bismuth antimonate (space group #15), (001) facet, from the bulk band edges
functional: ML-HSE06
valence band maximum below the vacuum level: 7.55 eV

B6Ge5 (space group R-3c), (10-11) surface, from the bulk band edges
functional: ML-HSE06
valence band maximum below the vacuum level: 5.18 eV

Zr2SiN4 (space group #14), (001) facet, from the bulk band edges
functional: ML-HSE06
valence band maximum below the vacuum level: 6.34 eV

lead holmium telluride (PbHo2Te4) (space group #62), (012) facet, from the bulk band edges
functional: ML-HSE06
remark: 4f levels left out
valence band maximum below the vacuum level: 5.52 eV

cobalt scandium hafnium oxide (CoSc2HfO6) (space group #73), (101) facet, from the bulk band edges
functional: ML-HSE06
valence band maximum below the vacuum level: 6.06 eV

BiTe2Br4 (space group P-1), (-111) surface, from the bulk band edges
functional: ML-r2SCAN+rVV10
valence band maximum below the vacuum level: 6.71 eV

Sr2MnTeO6 (space group #87), (101) facet, from the bulk band edges
functional: ML-HSE06
valence band maximum below the vacuum level: 3.81 eV

BaSr2MgMn2O8 (space group #164), (0001) facet, from the bulk band edges
functional: ML-r2SCAN
valence band maximum below the vacuum level: 4.51 eV

rubidium protactinium thallium fluoride (RbPaTlF6) (space group #23), (301) facet, from the bulk band edges
functional: ML-HSE06
valence band maximum below the vacuum level: 4.56 eV

Bi8W4Te2O29 (space group #1), (010) facet, from the bulk band edges
functional: ML-r2SCAN+U
valence band maximum below the vacuum level: 6.53 eV

barium lanthanum iron selenide (BaLa2FeSe5) (space group #140), (101) facet, from the bulk band edges
functional: ML-r2SCAN
valence band maximum below the vacuum level: 4.75 eV

Cd4SeS3 (space group #31), (010) facet, from the bulk band edges
functional: ML-HSE06
valence band maximum below the vacuum level: 6.57 eV

thallium thorium fluoride (Tl3ThF7) (space group #63), (010) facet, from the bulk band edges
functional: ML-r2SCAN
valence band maximum below the vacuum level: 5.78 eV

Sr4Sb2S (space group #139), (112) facet, from the bulk band edges
functional: ML-r2SCAN+rVV10
valence band maximum below the vacuum level: 2.77 eV

Sr6Mg3BAs3N4 (space group P21/m), (100) surface, from the bulk band edges
functional: ML-r2SCAN
valence band maximum below the vacuum level: 2.63 eV

YN2 (space group I4/mmm), (001) surface, from the bulk band edges
functional: ML-r2SCAN
valence band maximum below the vacuum level: 3.97 eV

Bi2O2(CN2) (space group #164), (11-22) facet, from the bulk band edges
functional: ML-HSE06
valence band maximum below the vacuum level: 5.50 eV

CsRb2BO3 (space group Pmmn), (110) surface, from the bulk band edges
functional: ML-r2SCAN
valence band maximum below the vacuum level: 2.39 eV

MgBAsO5 (space group #14), (011) facet, from the bulk band edges
functional: ML-r2SCAN
valence band maximum below the vacuum level: 8.12 eV

HoMoO4Br (space group #2), (113) facet, from the bulk band edges
functional: ML-HSE06
remark: 4f levels left out
valence band maximum below the vacuum level: 7.72 eV

Ca3LuScRh2O9 (space group #2), (01-1) facet, from the bulk band edges
functional: ML-HSE06
valence band maximum below the vacuum level: 4.90 eV

NbNO5 (space group #129), (101) facet, from the bulk band edges
functional: ML-r2SCAN
valence band maximum below the vacuum level: 8.44 eV

potassium niobium oxide (space group #2), (010) facet, from the bulk band edges
functional: ML-r2SCAN
valence band maximum below the vacuum level: 4.44 eV

beryllium selenide (space group #216), (110) facet, from the bulk band edges
functional: ML-r2SCAN
valence band maximum below the vacuum level: 6.15 eV